Rough figures, taken from calculations and perturbed at random

approximate r2SCAN run on GaSb (F-43m), H migration by the interstitial mechanism, zinc-blende, charge -1 finished: rate-limiting migration barrier (in all three dimensions) = 0.84 eV
approximate r2SCAN run on CaF2 (Fm-3m), diffusing S interstitials in the +2 charge state, fluorite-type finished: migration barrier (in all three dimensions) = 1.1 eV
approximate HSE06 run on cubic BN, interstitial La atom in the +3 charge state (remark: In r2SCAN a form with the displaced host atom further from the guest, or the host further rearranged, lies up to 1.0 eV below the lowest compact form) finished: hopping barrier for long-range diffusion (in all three dimensions) = 3.93 eV
approximate r2SCAN run on GaP (F-43m), interstitial N diffusion, zinc-blende, charge -1 finished: migration barrier (in all three dimensions) = 2.04 eV
approximate r2SCAN run on C, interstitially diffusing Na carrying total charge +1, diamond-cubic finished: diffusion barrier (in all three dimensions) = 1.76 eV
approximate r2SCAN run on HfO2 (P21/c), Li_int with charge +1, monoclinic finished: energy barrier for diffusion (excluding formation) (within the (1 0 0) plane) = 1.65 eV
approximate r2SCAN run on rock-salt MgO, Be_Mg with a neighbouring V_Mg, q = -2 finished: diffusion barrier (in all three dimensions) = 1.63 eV
approximate r2SCAN run on NiSi, Pd_Ni–V_Ni pair, orthorhombic finished: energy barrier for diffusion (excluding formation) (in all three dimensions) = 2.62 eV
approximate HSE06 run on ZnO (P63mc), N migration by the vacancy mechanism, wurtzite, on O's site, paired with a vacancy of O, charge +1 finished: activation energy for migration (within the (0 0 1) plane) = 1.72 eV
approximate r2SCAN run on Al2O3, vacancy-assisted Ge on Al sites (with V_Al) in the -2 charge state, θ-phase finished: migration barrier (along [0 1 0]) = 3.67 eV
approximate HSE06 run on Y3Al5O12 (Ia-3d), migration of interstitial zirconium, garnet, charge +2 (remark: At the highest saddle the closed shell isn't the lowest electronic state; If the spin changes on the way, to 2 unpaired electrons, the barrier in r2SCAN could be as low as 1.94 eV; If the spin changes on the way, to 2 unpaired electrons, the barrier in HSE06 could be as low as 2.12 eV) finished: long-range migration barrier (in all three dimensions) = 2.39 eV
approximate r2SCAN run on Ti, interstitial H, hcp finished: rate-limiting migration barrier (in all three dimensions) = 0.2 eV
approximate r2SCAN run on zinc-blende InP, diffusing Cr interstitials in charge state +1, unpaired electrons: 5 finished: migration barrier (in all three dimensions) = 1.05 eV
approximate r2SCAN run on SiC (F-43m), +1 state of interstitial W atoms, 3C, unpaired electrons: 1 finished: kinetic barrier to long-range diffusion (in all three dimensions) = 1.56 eV
approximate r2SCAN run on GeO2, mobile interstitial Ta carrying total charge +2, α-quartz, unpaired electrons: 1 (remark: In r2SCAN a form with the displaced host atom further from the guest, or the host further rearranged, lies up to 0.3 eV below the lowest compact form) finished: kinetic barrier to long-range diffusion (along [0 0 1]) = 1.4 eV
approximate HSE06 run on La2O3 (P-3m1), diffusing Ga interstitials in charge state +3, hexagonal (remark: The lowest form's or the saddle's largest moves, in the smaller cell and then in HSE06, add up to over 0.8 Å, so HSE06's value is less sure) finished: migration barrier (within the (0 0 1) plane) = 0.86 eV